# ML estimates for real and hypothetical materials (not simulated directly)

a film of SrRuO3(010) on CaF2(111), lattice match 2 was studied in ML-r2SCAN+rVV10 (remark: this method failed a lab check), where its work per unit area to separate the interface into two free surfaces equals 1.01 J m⁻².

Within ML-r2SCAN+rVV10, a film of SiB3(100) on NiSi3P4(100) (remark: this method failed a lab check) is found to have a work per unit area to separate the interface into two free surfaces of 2.76 J m⁻².

a film of NdZn(111) on Nb3B2(110) was studied in ML-r2SCAN+rVV10 (remark: this method failed a lab check), where its work per unit area to separate the interface into two free surfaces equals 3.44 J m⁻².

Immm V3B4(110) on Fm-3m TaC(100) was studied in ML-r2SCAN+rVV10 (remark: this method failed a lab check), where its work per unit area to separate the interface into two free surfaces equals 3.29 J m⁻².